Machine-learning estimates for possibly hypothetical materials.

CeTiO4 (I4_1/amd)
functional: ML-r²SCAN+U shifted to the HSE06 gap
index of refraction for c-polarized light (589 nm): 2.39

NdBiO3 (Pnma)
functional: ML-r²SCAN+U shifted to the HSE06 gap
index of refraction for c-polarized light (589 nm): 2.30

AsSI (Pnma)
functional: ML-r²SCAN+rVV10 shifted to the HSE06 gap
index of refraction for c-polarized light (589 nm): 3.70

Li2PtBr6 (R-3)
functional: ML-r²SCAN shifted to the HSE06 gap with spin–orbit coupling
index of refraction for c-polarized light (589 nm): 2.48

CsK2AgI4 (Cmcm)
functional: ML-r²SCAN+rVV10 shifted to the HSE06 gap
index of refraction for c-polarized light (589 nm): 1.87

K2SiO3 (Cmc2_1)
functional: ML-r²SCAN shifted to the HSE06 gap
index of refraction for c-polarized light (589 nm): 1.56

ordered Sr0.5Ca0.5Br2 (P2/m)
functional: ML-r²SCAN shifted to the HSE06 gap with spin–orbit coupling
index of refraction for c-polarized light (589 nm): 1.79

MgZn3TeS3 (Cmc2_1)
functional: ML-r²SCAN+rVV10 shifted to the HSE06 gap
index of refraction for c-polarized light (589 nm): 2.46

Ba9Ti2Fe6Mo3O31 (P-3m1)
functional: ML-r²SCAN shifted to the HSE06 gap
index of refraction for c-polarized light (589 nm): 2.38

CsTl4Cl5 (Immm)
functional: ML-r²SCAN+rVV10 shifted to the HSE06 gap
index of refraction for c-polarized light (589 nm): 2.05

Li2RaU2O7 (I4/mmm)
functional: ML-r²SCAN+U shifted to the HSE06 gap
index of refraction for c-polarized light (589 nm): 2.06

Li4Ti2CdPbSe8 (P2/m)
functional: ML-r²SCAN shifted to the HSE06 gap with spin–orbit coupling
index of refraction for c-polarized light (589 nm): 3.14

Co3NiAg3Ir3F21 (Cm)
functional: ML-r²SCAN+U shifted to the HSE06 gap
index of refraction for c-polarized light (589 nm): 1.73

Pr2O2(CN2) (P-3m1)
functional: ML-r²SCAN shifted to the HSE06 gap
index of refraction for c-polarized light (589 nm): 2.22

Ac3ScWO6S3 (P6_3/m)
functional: ML-r²SCAN shifted to the HSE06 gap
index of refraction for c-polarized light (589 nm): 2.66

Ag2PbF4 (I41/amd)
functional: ML-r²SCAN shifted to the HSE06 gap
index of refraction for c-polarized light (589 nm): 1.86

MgZnPF (P4/nmm)
functional: ML-r²SCAN shifted to the HSE06 gap
index of refraction for c-polarized light (589 nm): 2.66

Sc2OSe2 (Ibam)
functional: ML-r²SCAN shifted to the HSE06 gap
index of refraction for c-polarized light (589 nm): 3.30

C12H28Br12Cu6N4Pb (R-3)
functional: ML-r²SCAN shifted to the HSE06 gap with spin–orbit coupling
index of refraction for c-polarized light (589 nm): 1.94

AgInGeTe4 (I-4)
functional: ML-r²SCAN+rVV10 shifted to the HSE06 gap
index of refraction for c-polarized light (589 nm): 4.19

ZnIn2O4 (I-42m)
functional: ML-r²SCAN shifted to the HSE06 gap with spin–orbit coupling
index of refraction for c-polarized light (589 nm): 2.10

Bi2OS2 (C2/m)
functional: ML-r²SCAN shifted to the HSE06 gap
index of refraction for c-polarized light (589 nm): 3.20

Fr2LiIrH6 (P-3m1)
functional: ML-r²SCAN shifted to the HSE06 gap with spin–orbit coupling
index of refraction for c-polarized light (589 nm): 1.87

Rb9ScH26Os4 (Fmm2)
functional: ML-r²SCAN shifted to the HSE06 gap
index of refraction for c-polarized light (589 nm): 1.94